Estimates from a network trained on simulations for known or invented materials:

Q: What does ML-r2SCAN give for a neutral missing C atom (v_C) in tetragonal C₄Ta₂TiW₂ (space group P4mm, No. 99) (under carbon-rich conditions)?
A: The formation energy is 0.44 eV.

Task: estimate the ML-r2SCAN result for a neutral missing Se atom (v_Se) in monoclinic Be₄Cd₃MgSe₈ (space group Cm, No. 8) (under selenium-rich conditions).
Answer: formation energy 2.94 eV

Task: estimate the ML-r2SCAN result for a neutral missing O atom (v_O) in monoclinic Fe₅O₆ (space group C2/m, No. 12) (under oxygen-rich conditions).
Answer: formation energy 3.84 eV

Q: What does ML-r2SCAN give for a neutral missing S atom (v_S) in tetragonal GeLa₂S (space group I4₁/amd, No. 141) (under sulfur-rich conditions)?
A: The formation energy is 5.16 eV.

Q: What does ML-r2SCAN give for a neutral missing B atom (v_B) in orthorhombic B₄CrU (space group Pbam, No. 55) (under boron-rich conditions)?
A: The formation energy is 2.60 eV.

Q: What does ML-r2SCAN give for a neutral missing N atom (v_N) in orthorhombic N₃Ti₂Y (space group Immm, No. 71) (under nitrogen-rich conditions)?
A: The formation energy is 3.26 eV.

Task: estimate the ML-r2SCAN result for a neutral Sb vacancy in NiSb3 (space group Im-3) (Sb-rich).
Answer: formation energy 1.48 eV

Q: What does ML-r2SCAN give for a neutral missing Zn atom (v_Zn) in orthorhombic AuHfZn (space group Pnma, No. 62) (under zinc-rich conditions)?
A: The formation energy is 1.45 eV.

Q: What does ML-r2SCAN give for a neutral As vacancy in La3AsSe3 (space group R3c) (As-rich)?
A: The formation energy is 3.49 eV.

Q: What does ML-r2SCAN+rVV10 give for a neutral missing P atom (v_P) in hexagonal CaCuP (space group P6₃/mmc, No. 194) (under phosphorus-rich conditions)?
A: The formation energy is 4.33 eV.

Q: What does ML-r2SCAN give for a neutral missing Mo atom (Va_Mo) in orthorhombic MnMo₆V₅ (space group Immm, No. 71) (under molybdenum-rich conditions)?
A: The formation energy is 3.15 eV.

Q: What does ML-r2SCAN give for a neutral missing S atom (v_S) in triclinic Cd₄HfS₂₃SbSc₇Zr₄ (space group P1, No. 1) (under sulfur-rich conditions)?
A: The formation energy is 3.63 eV.

Q: What does ML-r2SCAN+rVV10 give for a neutral missing Ni atom (v_Ni) in rhombohedral Li₃NiS₈ (space group R-3, No. 148) (under nickel-rich conditions)?
A: The formation energy is 2.22 eV.

Q: What does ML-r2SCAN give for a neutral missing Co atom (v_Co) in tetragonal Al₂Co₁₈Si₃Y₁₃ (space group P4₂/mmc, No. 131) (under cobalt-rich conditions)?
A: The formation energy is 0.30 eV.

Task: estimate the ML-HSE06 result for a neutral missing O atom (v_O) in cubic trisilver arsenate (space group P-43n, No. 218) (under oxygen-rich conditions).
Answer: formation energy 1.68 eV

Q: What does ML-r2SCAN+rVV10 give for a neutral missing In atom (v_In) in tetragonal Ge₂InSi (space group I-42d, No. 122) (under indium-rich conditions)?
A: The formation energy is 1.85 eV.

Task: estimate the ML-r2SCAN+U result for a neutral missing Ba atom (v_Ba) in hexagonal BaIn₄O₇ (space group P6₃/m, No. 176) (under barium-rich conditions).
Answer: formation energy 9.95 eV

Task: estimate the ML-r2SCAN result for a neutral missing N atom (v_N) in hexagonal AsNSr₃ (space group P6₃/mmc, No. 194) (under nitrogen-rich conditions).
Answer: formation energy 2.83 eV

Q: What does ML-PBEsol give for a neutral missing O atom (v_O) in triclinic BiO₄₇Zr₂₄ (space group P1, No. 1) (under oxygen-rich conditions)?
A: The formation energy is 3.01 eV.

Q: What does ML-r2SCAN give for a neutral C vacancy in Hf2W2C3 (space group C2/m) (C-rich)?
A: The formation energy is 1.41 eV.

Task: estimate the ML-r2SCAN result for a neutral missing O atom (v_O) in orthorhombic Cu₆La₁₀Ni₄O₂₅ (space group Pnma, No. 62) (under oxygen-rich conditions).
Answer: formation energy 2.44 eV

Q: What does ML-r2SCAN give for a neutral missing Te atom (v_Te) in tetragonal Co₄Sc₄Te (space group I4/mmm, No. 139) (under tellurium-rich conditions)?
A: The formation energy is 3.37 eV.

Task: estimate the ML-r2SCAN+rVV10 result for a neutral missing Si atom (v_Si) in tetragonal Mn₄Se₂Si (space group I4/mmm, No. 139) (under silicon-rich conditions).
Answer: formation energy 2.61 eV

Q: What does ML-r2SCAN give for a neutral Ca vacancy in Ca3Au8Sn (space group R3m) (Ca-rich)?
A: The formation energy is 2.45 eV.

Q: What does ML-r2SCAN give for a neutral missing Nb atom (v_Nb) in C14 Mn₂Nb (under niobium-rich conditions)?
A: The formation energy is 3.41 eV.

Q: What does ML-r2SCAN give for a neutral missing N atom (v_N) in tetragonal Mo₅N₁₅Y₁₁ (space group P4mm, No. 99) (under nitrogen-rich conditions)?
A: The formation energy is 1.68 eV.

Q: What does ML-r2SCAN give for a neutral missing Zr atom (v_Zr) in hexagonal RhSnZr (space group P-62c, No. 190) (under zirconium-rich conditions)?
A: The formation energy is 3.05 eV.

Q: What does ML-r2SCAN give for a neutral missing N atom (v_N) in cubic MnNSn₃ (space group Pm-3m, No. 221) (under nitrogen-rich conditions)?
A: The formation energy is 0.53 eV.

Q: What does ML-r2SCAN give for a neutral missing Sb atom (v_Sb) in tetragonal Ga₂PSb (space group P-4m2, No. 115) (under antimony-rich conditions)?
A: The formation energy is 2.59 eV.

Task: estimate the ML-r2SCAN+rVV10 result for a neutral missing Au atom (v_Au) in orthorhombic AgAuNpS₃ (space group Fddd, No. 70) (under gold-rich conditions).
Answer: formation energy 0.77 eV

Task: estimate the ML-r2SCAN result for a neutral missing La atom (v_La) in monoclinic Ag₂BaCaLaTe₆Y (space group P2₁/m, No. 11) (under lanthanum-rich conditions).
Answer: formation energy 6.56 eV

Task: estimate the ML-r2SCAN+U result for a neutral missing Li atom (v_Li) in orthorhombic CuLiO₂ (space group Pmmm, No. 47) (under lithium-rich conditions).
Answer: formation energy 4.87 eV